Crystal; Symmetry; Method; Surface energy γ [J/m2]
(100)-oriented monoclinic Sn4Ge4SeS7 surface; Pm; ML-r2SCAN meta-GGA; 0.19
(301)-oriented tetragonal Al2ZnIn7 surface; I4/mmm; ML-r2SCAN meta-GGA; 0.45